Within ML-r²SCAN, TiCu11Si4Ge (Pmmn) is found to have a bulk modulus under hydrostatic loading of 152 GPa. Within ML-r²SCAN, ZrTaS4 (P21/c) is found to have a bulk modulus under hydrostatic loading of 34 GPa. MgPdZn4 (P-1) was studied in ML-r²SCAN, where its bulk modulus under hydrostatic loading equals 94 GPa. Within ML-r²SCAN, orthorhombic MgFe2Zr6 (Immm, no. 71) is found to have a bulk modulus under hydrostatic loading of 85 GPa.